Surrogate-model predictions

| compound | space group | case | functional | result |
|---|---|---|---|---|
| 4H-SiC | P63mc | complex of Sn at a site normally held by C and a single Cl interstitial at nearest-neighbour separation | ML-HSE06 | neutral binding energy 0.37 eV |
| monoclinic HfO2 | - | nearest-neighbour pair of P substituting for Hf and an empty O lattice site | ML-HSE06 | stabilization energy of the pair in P_Hf(-1) + v_O(0) → P_Hf–v_O(-1) 1.23 eV |